Values estimated by a neural network for materials that may not exist (not calculations):

O11Ta2Te2 in P21/c, #14, (102)-oriented surface by ML-r2SCAN => surface energy 1.28 J m-2
La2SiO5 (lanthanum monosilicate) in C2/c, #15, (001)-oriented surface by ML-r2SCAN => surface energy 0.97 J m-2
SnAu3 in R-3m, (10-11) surface by ML-r2SCAN+rVV10 => surface energy 0.89 J m-2
AgHoSe2 in P-421m, #113, (001)-oriented surface by ML-r2SCAN+rVV10 => surface energy 0.65 J m-2
WU3 in P63/mmc, (11-23) surface by ML-r2SCAN => surface energy 2.19 J m-2
PtRh2Sc4 in R-3m, #166, (0001)-oriented surface by ML-r2SCAN => surface energy 1.32 J m-2
AgP2YZn in P3m1, #156, (11-20)-oriented surface by ML-r2SCAN => surface energy 0.87 J m-2
AlTe (aluminium monotelluride) in R3m, #160, (10-11)-oriented surface by ML-r2SCAN+rVV10 => surface energy 0.54 J m-2
La2Nb7Ge3O25 in Ama2, (010) surface by ML-r2SCAN+rVV10 => surface energy 1.03 J m-2
Cr2GaTe4 in Fd-3m, #227, (311)-oriented surface by ML-r2SCAN => surface energy 0.44 J m-2
Li3Tc2N3O11F4 in Pnma, (010) surface by ML-r2SCAN+rVV10 => surface energy 0.26 J m-2
La3RuIn in Pm-3m, (221) surface by ML-r2SCAN => surface energy 0.76 J m-2
Ag15Na2Sr2 in R-3m, #166, (0001)-oriented surface by ML-PBEsol => surface energy 0.79 J m-2
CaMg17Y in P21/c, #14, (001)-oriented surface by ML-r2SCAN => surface energy 0.77 J m-2
GaIr3 in P63/mmc, #194, (0001)-oriented surface by ML-r2SCAN => surface energy 1.82 J m-2
BaV2O6 (barium metavanadate) in Pnma, #62, (010)-oriented surface by ML-r2SCAN => surface energy 0.52 J m-2
C2GeZr4 in P63/mmc, #194, (0001)-oriented surface by ML-r2SCAN => surface energy 1.82 J m-2
ordered Cs0.5Li0.5SnBr1.5Cl1.5 in R3, #146, (10-11)-oriented surface by ML-r2SCAN+rVV10 => surface energy 0.20 J m-2
Ga5Ti4V in P4/mmm, #123, (110)-oriented surface by ML-r2SCAN => surface energy 1.63 J m-2
Zr2MnNiGe2 in Pmn21, (120) surface by ML-r2SCAN+rVV10 => surface energy 2.14 J m-2
Al4Bi4Nd2O18ZnZr in P-1, #2, (11-1)-oriented surface by ML-r2SCAN => surface energy 1.10 J m-2
CdGaSSb in R3m, #160, (11-20)-oriented surface by ML-r2SCAN+rVV10 => surface energy 0.58 J m-2
B4Ru3 in Immm, #71, (101)-oriented surface by ML-PBEsol => surface energy 2.33 J m-2
GeScSi in Cmcm, #63, (221)-oriented surface by ML-r2SCAN+rVV10 => surface energy 1.32 J m-2
Np5N6 in P63/mcm, (11-22) surface by ML-r2SCAN => surface energy 1.48 J m-2
Pd3W in R-3m, #166, (10-14)-oriented surface by ML-r2SCAN => surface energy 1.97 J m-2
Ti4HfMo3N2 in Immm, (101) surface by ML-r2SCAN => surface energy 2.62 J m-2
AsBi3Se3 in R3m, #160, (11-20)-oriented surface by ML-r2SCAN+rVV10 => surface energy 0.61 J m-2
AsKO17Sb6 in P31m, #157, (2-1-13)-oriented surface by ML-r2SCAN => surface energy 0.99 J m-2
Ca16O32SnTi7 in C2, #5, (001)-oriented surface by ML-r2SCAN => surface energy 1.07 J m-2
Be3MoN4 in P-1, #2, (1-21)-oriented surface by ML-r2SCAN => surface energy 1.09 J m-2
GaMnO3 in P-31m, #162, (11-23)-oriented surface by ML-r2SCAN => surface energy 1.09 J m-2